| compound | symmetry | functional | result |
|---|---|---|---|
| Hf2ZrTi2N5 | I4/mmm | ML-r2SCAN+rVV10 | bulk/shear modulus ratio 1.6 |
| Cs2PtC2 | P-3m1 | ML-r2SCAN shifted to the HSE06 gap | photon energy hν at the 10 per micron onset of direct absorption 2.0 eV |
| BiTiSbO6 | P4_2nm | ML-HSE06 | estimated min. direct gap 3.2 eV |
| ScInS3(10-1) | P2_1/c | ML-r2SCAN | estimated energy gap at the surface 2.0 eV |